Estimates, from a fitted model

Chapter 3 focuses on scandium bromide (ScBr3), with an ML-estimated formation enthalpy of -1.95 eV per atom.
The ML-estimated energy gap associated with AlBiIO4Sb is 1.8 eV.